Estimates for ideal, clean interfaces

Within ML-predicted r²SCAN+rVV10, Pm-3m LaPd3(100) on Fd-3m HfW2(100) is found to have a W_sep of 4.7 J/m^2.
Within ML-predicted r²SCAN+rVV10, P63/mmc Dy(10-10) on a Fm-3m Al(110) substrate is found to have a W_sep of 2.5 J/m^2.
Fd-3m LaNi2(100) on a Fm-3m ZrN(100) substrate was studied in ML-predicted r²SCAN+rVV10, where its W_sep equals 2.1 J/m^2.
Pbcn FeAl3Si2(001) on a R-3m LiRhO2(10-14) substrate was studied in ML-predicted r²SCAN+rVV10 (remark: this method failed a lab check: work of separation), where its W_sep equals 3.4 J/m^2.
Within ML-predicted r²SCAN+rVV10, Fdd2 Ag2O3(010) on P-3m1 Ag2BaS2(0001) is found to have a W_sep of 1.3 J/m^2.
Within ML-predicted r²SCAN+rVV10, P4mm BaTiO3(110) on a P21/c Ba3As14(010) substrate is found to have a W_sep of 0.7 J/m^2.
P-62m Pt2Ge(11-21) on a F-43m YNiSb(110) substrate was studied in ML-predicted r²SCAN+rVV10 (remark: this method failed a lab check: work of separation), where its W_sep equals 2.5 J/m^2.
Within ML-predicted r²SCAN+rVV10, R-3 MgTiO3(0001) on a Fm-3m CaF2(111) substrate is found to have a W_sep of 0.6 J/m^2.